# Approximate values from a learned model for materials that may not exist

Calculations on a tin atom occupying a molybdenum lattice site in Ca2Mo3O8 (P63mc, #186) (in the growth limit that most favours this defect) with ML-r2SCAN with HSE06 band edges (remark: further charges may be stable) yield a formation energy ΔE_f with the Fermi level at the center of the bandgap of 1.76 eV.
Calculations on CuCoNi4 (C2/m, #12) with ML-r2SCAN yield a ΔH_f of 0.04 eV/atom.
Calculations on a Na2O (111) [Fm-3m]/PbTiO3 (100) [P4mm] heterostructure with ML-r2SCAN+rVV10 with HSE06 band edges yield a valence band offset ΔE_v (positive if lower in the substrate) of -0.29 eV.
With ML-r2SCAN+rVV10, we obtain for the (011) surface of NaYAu2As2 (Pnnm) an E_surf of 0.85 J/m2.